SrFeCoGe2 [I-4m2], (213) surface by ML-r2SCAN → DFT-r2SCAN HCOO adsorption energy -2.86 eV
LiSi3Se4 [I4/mmm], (103) surface by ML-RPBE → DFT-RPBE COOH adsorption energy -0.57 eV
BaAg2V2 [I4/mmm], (103) surface by ML-RPBE → RPBE-calculated oxygen adsorption energy ΔE_O* -1.88 eV
ZnSn2 [Fm-3m], (110) surface by ML-r2SCAN → DFT-r2SCAN NH₃ adsorption energy -0.51 eV